Learned estimates of DFT results for known or invented materials (not first-principles results):

[ML-r²SCAN+rVV10] SrCaZn4As4 (space group I4/mmm): predicted min. direct gap = 0.47 eV
[ML-hybrid DFT (HSE06)] cubic Zn4Be3Ge3O12S (space group P-43n): predicted min. direct gap = 4.97 eV
[ML-r²SCAN+rVV10] tetragonal BaSnAs2 (space group I-42d): predicted min. direct gap = 0.72 eV
[ML-hybrid DFT (HSE06)] orthorhombic Rb3Al2(NbO4)3 (space group Cmc21): predicted min. direct gap = 4.38 eV
[ML-hybrid DFT (HSE06)] triclinic AlSb2S2Cl4 (space group P-1): predicted min. direct gap = 2.22 eV
[ML-hybrid DFT (HSE06)] orthorhombic KLiBaH4 (space group Cmcm): predicted min. direct gap = 3.88 eV
[ML-r²SCAN+rVV10] tetragonal CuUO3(CO2) (space group P4mm): predicted min. direct gap = 0.97 eV
[ML-DFT (r2SCAN)] RbK2Cu3As2 (space group R-3m): predicted min. direct gap = 1.43 eV
[ML-hybrid DFT (HSE06)] monoclinic RbKS5 (space group Cm): predicted min. direct gap = 2.69 eV
[ML-DFT (r2SCAN)] orthorhombic Sc5B4N9 (space group Pbcm): predicted min. direct gap = 1.57 eV
[ML-r²SCAN+rVV10] monoclinic Ga2Ag3Cl12F8 (space group P21): predicted min. direct gap = 0.38 eV
[ML-DFT (r2SCAN)] orthorhombic Sn2O(ThO3) (space group P212121): predicted min. direct gap = 2.26 eV